Estimates, from a fitted model

Quick answer: Rb4C9Se9 has a room-temperature ML-estimated bandgap of 2.9 electronvolts.
the magnesium germanide Mg17Ge4 [#216] possesses an ML-estimated energy of formation of -0.15 eV per atom.